{"formula": "RhSi–InP(001) interface", "xc": "ML-DFT (r2SCAN)", "interface energy [J/m²]": 1.17}
{"formula": "ZrPt3 on 6H-SiC(0001)", "xc": "ML-DFT (r2SCAN)", "interface energy [J/m²]": 1.22}